Predictions of a model fitted to DFT for materials that may not exist (not calculations):

| formula | symmetry | method | RPBE adsorption energy of O [eV] |
|---|---|---|---|
| Ta₂MnO₃(101) | P4/mmm | ML-RPBE | -1.91 |